{"formula": "Na1 Nb1 O3", "sg": "R3c, No. 161", "case": "interstitial H (H_i)", "xc": "an ML model of the study of a defect (r2SCAN, against HSE06's band edges)", "remark": "further charges may be stable", "energy of formation of the defect with the Fermi energy at the gap centre, in the growth limit that favours it [eV]": -0.2}
{"formula": "Ca1 Ga4 O7(31-1) surface", "sg": "C2/c, No. 15", "xc": "ML-r2SCAN", "E_surf [J m⁻²]": 1.1}
{"formula": "HfZrZn5Sb5", "sg": "Ama2", "xc": "ML-r2SCAN", "Drude plasma energy ħΩ_p [eV]": 2.8}
{"formula": "WN on ZnO(0001)", "xc": "ML-r2SCAN", "interfacial energy [J m⁻²]": -1.5}